compound & symmetry & functional & result \\
\hline
Sn4OF6 & P212121 & ML-r2SCAN meta-GGA & high-frequency dielectric constant 3.43 \\
BaB$_{5}$O$_{7}$F$_{3}$ & Cmc2$_{1}$, no. 36 & ML-r2SCAN meta-GGA & high-frequency dielectric constant 2.31 \\
KRbTlNi$_{2}$F$_{7}$ & P2$_{1}$/c, no. 14 & ML-HSE06 hybrid DFT & high-frequency dielectric constant 2.50 \\
ZnGaON & Pca21 & ML-HSE06, on the structure from r²SCAN & high-frequency dielectric constant 4.45 \\
CaCd$_{7}$Se$_{8}$ & Pmn2$_{1}$, no. 31 & ML-HSE06 hybrid DFT & high-frequency dielectric constant 5.53 \\
Cu$_{2}$VO$_{3}$ & P-62c, no. 190 & ML-r²SCAN+U and HSE06 & high-frequency dielectric constant 7.36 \\
Ni3(AlO3)2 & P21/c & ML-HSE06 hybrid DFT & high-frequency dielectric constant 3.83 \\
Ba$_{3}$AlHO$_{4}$ & Pnma, no. 62 & ML-HSE06 hybrid DFT & high-frequency dielectric constant 3.54 \\
C$_{13}$H$_{6}$CrO$_{5}$ & P-1, no. 2 & ML-r2SCAN meta-GGA & r2SCAN electronic dielectric constant 3.40 \\
NaErF4 & Pbcn & ML-r²SCAN and r²SCAN+rVV10 & high-frequency dielectric constant 2.19 \\
Cu$_{2}$HfSe$_{3}$ & P2$_{1}$/m, no. 11 & ML-r2SCAN meta-GGA & r2SCAN electronic dielectric constant 9.1 \\
CaNi$_{2}$O$_{4}$ & I4$_{1}$/a, no. 88 & ML-HSE06 hybrid DFT & high-frequency dielectric constant 5.57 \\